Estimates for ideal, clean interfaces

formula & theory & remark & work of separation [J/m²] \\
\hline
rhombohedral KNdTe$_{2}$(10$\bar{1}$4)/tetragonal NiF$_{2}$(110) stack & estimated r2SCAN+rVV10 & - & 0.61 \\
cubic NdB$_{6}$(111)/cubic TiC(100) stack & estimated r2SCAN+rVV10 & - & 1.88 \\
cubic ScPt$_{3}$(100)/cubic Ir(111) stack & estimated r2SCAN+rVV10 & - & 4.54 \\
monoclinic V$_{2}$O$_{5}$(001)/cubic spinel ZnAl$_{2}$S$_{4}$(111) stack & estimated r2SCAN+rVV10 & - & 0.86 \\
rhombohedral RbDyO$_{2}$(0001)/trigonal Mg$_{3}$Nb$_{6}$O$_{11}$(0001) stack & estimated r2SCAN+rVV10 & - & 1.1 \\
hexagonal MoP(0001)/tetragonal KAgO(110) stack & estimated r2SCAN+rVV10 & this method failed a lab check: work of separation & 1.79 \\
CsCl-type TiTc(111)/trigonal Sb$_{2}$Te(0001) stack & estimated r2SCAN+rVV10 & - & 3.46 \\
hexagonal Ru$_{2}$B$_{3}$(10$\bar{1}$0)/cubic Ir(110) stack & estimated r2SCAN+rVV10 & - & 4.87 \\